This document contains no calculations or measurements, only machine-learned estimates of what each named method would give. Some random noise has been added.

The ML-estimated r2SCAN meta-GGA functional places the dopant segregation energy (best interface site relative to the semiconductor interior, negative if the interface is preferred) for Ir2Si (Co2Si type) on Ge (110) with Al occupying one Ge site at the interface (remark: an idealized interface) at -0.9 eV.
Note that the ML-estimated r2SCAN meta-GGA segregation energy (minimum dopant energy over interface sites minus its energy within the semiconductor) for the TiPt3/Si (111) heterointerface hosting Bi on a host lattice site (remark: an idealized interface) is -1.5 eV.
Checked the ML-estimated r2SCAN meta-GGA solute segregation energy (energy with the dopant at its preferred interface site less that with it in the semiconductor) for Sn on a host lattice site at the junction of VIr3 (relaxed from COD 1538096) and Ge (001) (remark: an idealized interface) and got -0.41 eV.
The ML-estimated r2SCAN meta-GGA result for the best-site segregation energy of interstitial Ni at the interface between amorphous Nb2O5 and Si (001) (remark: an idealized interface; a learned potential made the glass) is -0.9 eV.
What does ML-estimated r2SCAN meta-GGA give for the interfacial segregation energy of an extra Mn atom between lattice sites at the interface that Si (111) forms with PtGe (MnP type) (remark: an idealized interface)? -1.1 eV.
For the H interstitial at the interface of RhGe on Si (001) (remark: an idealized interface), the ML-estimated r2SCAN meta-GGA segregation energy (dopant energy at the best interface site minus that inside the semiconductor) is about -0.9 eV.
